These calculated values have been blurred a little, so none is exact

approximate HSE06 hybrid DFT predicts that Ar diffusing interstitially in zincblende BN (q = 0) has a migration barrier in all three dimensions of 1.51 eV. approximate HSE06 hybrid DFT predicts that the (Au(Si)–F(i)) defect complex in diamond cubic Si has a complex binding energy for (Au(Si)–F(i))^{×} formed from Au(Si)′ + F(i)^{•} (energy cost of separating the pair) of 0.66 eV.